| Compound | Functional | Remark | Result |
|---|---|---|---|
| PbTi0.25Ge0.75O3/Sr0.5Pb0.5Hf0.25Ti0.75O3, coherently strained to (001)-oriented PbHf0.25Ti0.75O3 | an ML model of a dielectric-dependent hybrid + SOC | this method failed a lab check | electron barrier from the first layer into the second 0.1 eV |
| P213 RuGe(100) on P-3m1 CaMg2Sb2(0001) | ML-r²SCAN+rVV10 | this method failed a lab check | work of separation 1.8 J/m² |